| Crystal | Space group | Theory | Photovoltaic efficiency limit of a 0.5 μm film from direct optical transitions [%] |
|---|---|---|---|
| C$_{6}$F$_{10}$Br$_{8}$O$_{12}$Sr | C2/c | ML-r²SCAN+rVV10 shifted to the HSE06 gap | 0.1 |